Values estimated by a neural network for known or invented materials:

## CoLaRu in Pnma, (1 0 1)-oriented surface
ML-DFT (r2SCAN) results
electron work function: 2.42 eV